{"formula": "amorphous Ag17Se83", "xc": "ML-r2SCAN+rVV10", "remark": "a learned potential made the glass", "formation energy [eV/atom]": 0.1}
{"formula": "In₁₆Sb₁₄Se₇₀ glass (at.%)", "xc": "ML-r2SCAN+rVV10", "remark": "a learned potential made the glass", "formation energy [eV/atom]": -0.3}